{"compound": "LuMo(PO4)3", "space_group": "R-3", "system": "Lu-site Mg", "method": "ML-hybrid DFT (HSE06)", "remark": "further charges may be stable", "(0/−1) level's depth below the conduction band minimum [eV]": 2.41}
{"compound": "BaSr2Au2", "space_group": "P4/mbm", "method": "ML-DFT (r2SCAN)", "solar absorptance α_s (opaque) [%]": 38.8}
{"compound": "Sr2SnGe2", "space_group": "Cmmm", "method": "ML-DFT (r2SCAN)", "electrical resistivity times electron MFP [×10⁻¹⁶ Ω m²]": 22.5}
{"compound": "Sc3NiPt2", "space_group": "P4/mmm", "method": "ML-DFT (r2SCAN)", "wavelength of the reflectance dip [nm]": 440}